Estimates, from a fitted model

For each compound: ML-estimated compression modulus [GPa]; ML-estimated H_V [GPa]; ML-estimated melting temperature T_m [K]; ML-estimated thermal conductivity [W/(cm K)]
Ba$_{0.76}$Eu$_{0.24}$FeO$_{2.833}$ is 134 8.0 1700 0.0268
BaPBrO2 is 35.9 2.36 1100 0.0154
Ba(Bi19O29)2 is 58 3.19 1200 0.0111
F is 4.01 0.52 78 0.0233
AlAs$_3$O$_9$ (C2/c, monoclinic) is 49.7 7.0 1100 0.055
Sb$_2$Se is 45.5 1.11 850 0.0125
Ni$_2$Ti is 184 7.0 1500 0.145
Li0.036Na0.084CoO2 is 89 8.7 1200 0.065